Output of a DFT surrogate for materials that may not exist.

Formula; Symmetry; Functional; Remark; Result
Si0.58B0.24Hf0.18OxNy glass (N/(N+O) = 0.05); -; ML-r2SCAN+rVV10; a learned potential made the glass; formation energy -2.87 eV/atom
MgTe0.125S0.875/GaP0.5As0.5 heterostructure, pseudomorphic on AlP(001); -; ML-HSE06 + spin-orbit coupling; this method failed a lab check; hole barrier from the first layer into the second -1.29 eV
GePd2SiTh; F-43m; ML-DFT-r2SCAN; -; bulk modulus 137 GPa
Bi in Co at 600 K; -; ML-DFT-r2SCAN; -; free energy of segregation to grain boundaries -1.06 eV
Se57Bi22P21 glass; -; ML-r2SCAN+rVV10; a learned potential made the glass; formation energy -0.15 eV/atom
CuPbS3Y; Pnma; ML-DFT-r2SCAN; -; bulk modulus 60 GPa
Al10Co2Mg17Nb2Sr2; P4/mmm; ML-DFT-r2SCAN; -; shear modulus 39.8 GPa
GaNi4V8; C2/m; ML-DFT-r2SCAN; -; shear modulus 79 GPa